Machine-learned estimates follow: all values approximate what the named method would give, and none is a calculation or measurement. Some random noise has been added.

Going by ML-estimated r2SCAN, the segregation energy (minimum dopant energy over interface sites minus its energy within the semiconductor) for an interstitial B atom at the interface between HfGe and Si(001) (remark: an idealized interface) should be -4.86 eV.
The value we adopt for the ML-estimated r2SCAN interfacial segregation energy (energy at the preferred interface site, taking the semiconductor interior as zero) of Be occupying one Si site sitting between the Mo3Ge film and the Si(111) surface (remark: an idealized interface) is -2.4 eV.
With the ML-estimated r2SCAN functional, the interface segregation energy (lowest-energy interface site minus semiconductor bulk site) for Be at a site normally held by Si where ScNi meets Si(001) (remark: an idealized interface) works out to -1.7 eV.
With the ML-estimated r2SCAN functional, the best-site segregation energy (interface minus semiconductor interior) for an interstitial Sc atom at the interface that Ge(110) forms with Ni2Si (remark: an idealized interface) works out to -2.2 eV.
For the segregation energy (minimum dopant energy over interface sites minus its energy within the semiconductor) for Sb on the Si sublattice at the Si(110) face beneath a layer of HfZn2 (relaxed from COD 7221109) (remark: an idealized interface), the ML-estimated r2SCAN value is -1.4 eV.
The segregation energy (minimum dopant energy over interface sites minus its energy within the semiconductor) that ML-estimated r2SCAN assigns to a single Ge atom replacing Si at the interface that Si(001) forms with alpha-FeSi2 (remark: an idealized interface) is about -0.4 eV.
For Te on the Si sublattice placed at the amorphous Ta0.6Si0.4O2.3-on-Si(001) interface (remark: an idealized interface; a learned potential made the glass), the interfacial segregation energy expected from ML-estimated r2SCAN is -0.8 eV.
Note on B on the Si sublattice where HfN meets Si(001) (remark: an idealized interface): minimum segregation energy (interface minus semiconductor interior, at the most favourable site) with ML-estimated r2SCAN is -0.5 eV.
The ML-estimated r2SCAN result for the interface segregation energy (referenced to the dopant inside the semiconductor, negative if the best interface site attracts it) of S occupying one Ge site at the Sr5Ge3/Ge(110) interface (remark: an idealized interface) is -4.7 eV.
For the interfacial dopant segregation energy of an interstitial Cu atom at the buried interface of YGe (CrB type)-covered Si(111) (remark: an idealized interface), ML-estimated r2SCAN yields -1.2 eV.
Estimated bulk-to-interface segregation energy for substitutional Bi on the Si site at the interface of Si(111) with an overlayer of Yb3Ge5 (remark: an idealized interface) (ML-estimated r2SCAN): -1.1 eV.
